Formula; Space group; System; Theory; Workfunction [eV]
Hf4Al2CN; P-3m1; (0001) slab; ML-r2SCAN; 4.55
Sr3FeTiO7; I4mm; (114) surface; ML-r2SCAN; 4.58